ML-r²SCAN+rVV10 gives 1T-PtTe2(0001) on orthorhombic PdGe(011) a contact potential of -0.2 eV.
ML-DFT-HSE06 gives the point defect Sb_{N} in AlN in No. 136 (remark: further charges may be stable) a transition level below conduction band (0/-1) of 0.7 eV.
ML-DFT-r2SCAN predicts that YZrO4 in Imm2 has a highest polar longitudinal frequency of 815 cm-1.
ML-r²SCAN+rVV10 predicts that SrAt2 in No. 164 has a mean phonon frequency of 72 cm-1.